Neural-network predictions for known or invented materials (not simulated directly)

With ML-r²SCAN + SOC, we obtain for AuInGeS3 (space group Cmcm) a k-linear conduction-band spin-splitting coefficient of 0.0000 eV Å.